# Predictions of a model fitted to DFT for known or invented materials (not simulated directly)

Ga$_3$Cr$_4$Ti$_2$C$_3$ (C2/c), (010) surface plane by ML-DFT (r2SCAN) → WF 4.15 eV
Sc$_2$CuO$_4$ (C2/c) by ML-DFT (r2SCAN) → low-frequency dielectric constant 17.8
WSi$_2$(001) (I4/mmm) on a CoF$_2$(110) (P4$_2$/mnm) substrate, lattice match 4 by ML-r2SCAN+rVV10 with HSE06 band edges (remark: this method failed a lab check) → n-type SBH 2.49 eV
IrScSr (P4/nmm) by ML-DFT (r2SCAN) → enthalpy of formation -0.63 eV per atom
CoPt (P-3m1), (0001) surface plane by ML-DFT (r2SCAN) → WF 5.13 eV
TaSi (Pnma), Ta and Si on each other's sites, charge: 0 by ML-DFT (r2SCAN) → site-exchange energy for two neighboring atoms 4.04 eV
UK$_2$O$_4$ (I4/mmm), $\mathrm{V_{K}}$ center by ML-r2SCAN with HSE06 band edges (remark: further charges may be stable) → charge-state transition level (0/-) referenced to the VBM 0.75 eV
NaNbO3/BaHf0.25Ge0.75O3 on SrTiO3(001) by an ML model of a dielectric-dependent hybrid with spin–orbit coupling (remark: this method failed a lab check) → conduction band lineup (BaHf$_{0.25}$Ge$_{0.75}$O$_3$ measured from NaNbO$_3$) 0.52 eV
Al$_{0.4375}$Ga$_{0.5625}$As/AlP heterojunction, strained to Ge (110) by ML-HSE06 with spin–orbit coupling (remark: this method failed a lab check) → valence band lineup (Al$_{0.4375}$Ga$_{0.5625}$As measured from AlP) 0.71 eV
glassy La$_{26.9}$Si$_{11.1}$Ti$_{1.6}$O$_{50.2}$N$_{10.3}$ by ML-DFT (r2SCAN) (remark: a learned potential made the glass) → energy of formation (E$_{form}$) -3.09 eV per atom
VTlO$_3$ (Pma2), interstitial vanadium diffusion, ion charge: 2, path: the easiest by ML-r2SCAN on a learned potential's paths → migration barrier 0.99 eV
BiZnAu (Cmcm), (131) surface plane by ML-r2SCAN+rVV10 → specific surface energy 0.67 J m⁻²
MnSi2 (Cmce), Sb on Si's site, in the growth that favours it most by ML-r2SCAN with HSE06 band edges (remark: further charges may be stable) → defect formation energy E^f for a mid-gap Fermi level 1.89 eV
Bi$_2$MgHo$_6$ (P-62m) by ML-DFT (r2SCAN) (remark: 4f levels left out) → estimated bandgap energy 0.00 eV
YbCoSi (Pnma), (112) surface by ML-DFT (r2SCAN) → WF 3.51 eV
ZrTe$_2$(0001) (P-3m1) on a Sb$_2$Te$_3$(0001) (R-3m) substrate by ML-r2SCAN+rVV10 with HSE06 band edges (remark: this method failed a lab check) → n-type SBH 0.21 eV
YbPd(110) (Pm-3m) on a ZnTe(100) (F-43m) substrate, lattice match 2 by ML-r2SCAN+rVV10 with HSE06 band edges (remark: this method failed a lab check) → n-type SBH 0.96 eV
CaAg(010) (Cmcm) on a CaF$_2$(110) (Fm-3m) substrate by ML-r2SCAN+rVV10 with HSE06 band edges (remark: this method failed a lab check) → n-type SBH 1.35 eV
SrHf$_{0.5}$Ti$_{0.5}$O$_3$/Na$_{0.5}$Ag$_{0.5}$NbO$_3$ heterojunction, strained to NaNbO$_3$ (001) by an ML model of a dielectric-dependent hybrid with spin–orbit coupling (remark: this method failed a lab check) → conduction band lineup (Na$_{0.5}$Ag$_{0.5}$NbO$_3$ measured from SrHf$_{0.5}$Ti$_{0.5}$O$_3$) -1.37 eV
CdCsBr$_3$ (Pm-3m) by ML-r2SCAN+rVV10 → estimated bandgap energy 1.34 eV
Rh$_2$LaGe$_2$ (I4/mmm) by ML-DFT (r2SCAN) → enthalpy of formation -0.98 eV per atom
Mn$_2$Ge$_3$As$_3$ (C2) by ML-DFT (r2SCAN) → directionally averaged lattice thermal conductivity κ$_l$ at 300 K for a monoisotopic composition (Peierls–Boltzmann equation, r2SCAN) 6.5 W/m·K
VN(100) (Fm-3m) on a TbPO$_4$(110) (I4$_1$/amd) substrate by ML-r2SCAN+rVV10 with HSE06 band edges (remark: this method failed a lab check; 4f levels left out) → n-type SBH 2.97 eV
Na$_{0.5}$Ag$_{0.5}$NbO$_3$/KTaO$_3$ heterojunction, strained to K$_{0.5}$Na$_{0.5}$TaO$_3$ (001) by an ML model of a dielectric-dependent hybrid with spin–orbit coupling (remark: this method failed a lab check) → valence band lineup (Na$_{0.5}$Ag$_{0.5}$NbO$_3$ measured from KTaO$_3$) 0.78 eV
Ga$_2$Ti$_6$O$_5$ (Immm), (001) surface plane by ML-DFT (r2SCAN) → specific surface energy 0.97 J m⁻²
amorphous Al2O3 on Si3Ge by ML-r2SCAN with hybrid band edges (remark: a learned potential made the glass; this method failed a lab check) → electron injection barrier 1.88 eV
ZrNiMgO$_4$ (P1), $\mathrm{Ni_{i}}$ center, in the growth environment that most promotes this defect by ML-r2SCAN with HSE06 band edges (remark: further charges may be stable) → defect formation energy E^f for a mid-gap Fermi level 2.28 eV
RhNi$_2$Cu$_6$Sc$_3$ (I-4), (211) surface plane by ML-RPBE → E$_{ad}$ of C using RPBE 2.04 eV
GdLiSeS (R3m), $\mathrm{N_{S}}$ center by ML-DD-RSH-CAM (remark: further charges may be stable) → charge-state transition level (+/0) referenced to the VBM 0.46 eV
film of ScS(100) (Fm-3m) on AlNbO$_4$(110) (C2/m) by ML-r2SCAN+rVV10 (remark: this method failed a lab check) → separation work 1.08 J m⁻²
SrHfN2 (R-3m), V on Hf's site by ML-hybrid DFT (HSE06) (remark: further charges may be stable) → charge-state transition level (+/0) referenced to the VBM 0.54 eV
PtLiAs$_3$O$_9$ (P2$_1$/m) by ML-hybrid DFT (HSE06) → estimated bandgap energy 3.07 eV